Estimates, from a fitted model

# ML-estimated band gap [electron volts]; ML-estimated Debye temperature [K]; ML-estimated formation enthalpy [eV/atom]; ML-estimated highest phonon frequency [cm-1]; ML-estimated atomic volume [Å³]
Sr0.08Ca0.92MgS2O8 [R-3], 8.23 490 -2.4 1200 12.34
K0.08Rb0.92S2Tm, 3.95 270 -2.1 280 26.5
CsCeCdS3, 2.67 190 -1.7 320 29.9
CsEr2Ag3S5, 2.38 220 -1.4 320 23.5
K2SiHgTe4, 1.40 140 -0.63 350 33.1
KTb2Ag3Te5, 1.22 170 -1.0 170 29.9
Sr4Te7, 1.22 190 -1.4 170 35.0
Sr2Ni0.3Zn0.7TeO6, 3.97 390 -2.3 770 12.59
Na2Zn(SnSe3)2, 2.14 170 -0.74 270 28.2
Y3O4Cl [Cmcm], 5.89 410 -3.8 620 16.33
Cs0.08Rb0.92F, 9.96 220 -2.9 180 23.2
Cd3AsS4Br, 2.54 210 -0.61 380 24.0
BaTa0.2Nb0.8NO2, 1.92 410 -2.6 830 14.36
Cs4Hg6As2Se11, 1.83 120 -0.60 280 32.4
NaPSe2, 2.07 200 -0.60 400 25.0
In2Te1.9S0.1Se, 1.14 160 -0.50 280 33.2
Fe2CuI2O10, 2.04 330 -0.8 850 12.88
CdSe0.61O0.39, 1.50 190 -0.9 420 22.4
Li0.94Ag0.06SbTe2 [C2/c], 0.45 180 -0.48 240 28.2
Y2CoSe4, 1.18 240 -1.6 240 24.3
La0.9Ce0.1P, 0.38 300 -1.7 280 27.1
In1.25Al0.75O3, 3.89 540 -2.5 720 11.37
RuSi0.56Ge0.44, 0.21 430 -0.53 410 13.34
Zn9Si3P10, 1.67 410 -0.39 460 18.56